{"compound": "Y2RuAl3", "space_group": "R-3m", "method": "ML-r2SCAN", "ε_2^inter(3 eV)": 12}
{"compound": "MgRu2Al3", "space_group": "#65", "method": "ML-r2SCAN", "ε_2^inter(3 eV)": 9}
{"compound": "Ni2CuZn2Ga", "space_group": "P4/mmm", "method": "ML-r2SCAN", "ε_2^inter(3 eV)": 10}
{"compound": "Sr2Ga7Al", "space_group": "#115", "method": "ML-r2SCAN", "ε_2^inter(3 eV)": 21}
{"compound": "Ba3Au4Ga4", "space_group": "#20", "method": "ML-r2SCAN", "ε_2^inter(3 eV)": 9}
{"compound": "Zn2InGa4SnPt9", "space_group": "#119", "method": "ML-r2SCAN", "ε_2^inter(3 eV)": 13}
{"compound": "BaMgGaAg", "space_group": "#146", "method": "ML-r2SCAN", "ε_2^inter(3 eV)": 10}
{"compound": "Bi2Al3Si4", "space_group": "#64", "method": "ML-r2SCAN", "ε_2^inter(3 eV)": 26}
{"compound": "CaAuPt", "space_group": "#62", "method": "ML-r2SCAN", "ε_2^inter(3 eV)": 12}
{"compound": "Ba2Ta4Al5IrRh4", "space_group": "Cmcm", "method": "ML-r2SCAN", "ε_2^inter(3 eV)": 14}
{"compound": "YHfInGe2", "space_group": "#43", "method": "ML-r2SCAN", "ε_2^inter(3 eV)": 18}
{"compound": "TmCu2Ni", "space_group": "#62", "method": "ML-r2SCAN", "ε_2^inter(3 eV)": 12}
{"compound": "AgIn2SnSe4", "space_group": "P2/m", "method": "ML-r²SCAN+rVV10", "ε_2^inter(3 eV)": 14}
{"compound": "SrRu2In2", "space_group": "#11", "method": "ML-r2SCAN", "ε_2^inter(3 eV)": 11}
{"compound": "PdCoFeZn", "space_group": "#216", "method": "ML-r2SCAN", "ε_2^inter(3 eV)": 12}
{"compound": "La3PtAg2In3", "space_group": "P-6m2", "method": "ML-r2SCAN", "ε_2^inter(3 eV)": 11}
{"compound": "IrZr3P6", "space_group": "#119", "method": "ML-r2SCAN", "ε_2^inter(3 eV)": 16}
{"compound": "Hf3Cu5Ni21Ru", "space_group": "#216", "method": "ML-r2SCAN", "ε_2^inter(3 eV)": 13}
{"compound": "AcZr2Si3Ni3", "space_group": "#63", "method": "ML-r2SCAN", "ε_2^inter(3 eV)": 14}
{"compound": "Ta3Ni20Ge6", "space_group": "#225", "method": "ML-r2SCAN", "ε_2^inter(3 eV)": 15}
{"compound": "BaSr2AuPt", "space_group": "#123", "method": "ML-r2SCAN", "ε_2^inter(3 eV)": 5.3}
{"compound": "PdAuSnAl", "space_group": "#216", "method": "ML-r2SCAN", "ε_2^inter(3 eV)": 10}
{"compound": "BaPtAg3", "space_group": "#107", "method": "ML-r2SCAN", "ε_2^inter(3 eV)": 9}
{"compound": "LaPd4In4", "space_group": "#86", "method": "ML-r2SCAN", "ε_2^inter(3 eV)": 10}